Estimates, from a fitted model

Each compound, then its ML-estimated indentation hardness [HV]
SrAg2S2: 108
In4PbSe3: 153
CsSe: 64
Fe2.92Mn0.08Si: 604
Pt0.4Rh0.6: 105
Pr2Cr3Sn2O16: 538
CeEuAgS3: 197
Ga0.99In0.01P: 895
ZrHfVTiNbC5: 2840
Al4Cr: 487
Cu2MoSi4: 820
Ta0.33V0.67C: 3299
Cr23B6: 1513
La3CuNaS7: 363
Mg0.72Co0.08Al0.1Li0.1B2: 1827
ErTi15B24: 2577
CsSe4SCu4: 137
Cs1.6K0.4ZnSi2Se6: 184
CoGa6: 380
yttrium(III) selenide (Y2Se3): 281
Hf0.58Zr0.42B2: 1973
PbSn2As2S2: 114
K2TiSiO5: 590
Mg2PdO4: 1058